Estimates for ideal, clean interfaces

When the cubic CoSi(111)/trigonal Hf₂N₂S(0001) interface is calculated with ML-estimated r²SCAN+rVV10 (remark: this method failed a lab check: work of separation), the work of separation W_sep is 3 J/m^2.

We ran ML-estimated r²SCAN+rVV10 on the L10 MnPt(110)/cubic ZrRu(110) interface and found that its work of separation W_sep is 4.1 J/m^2.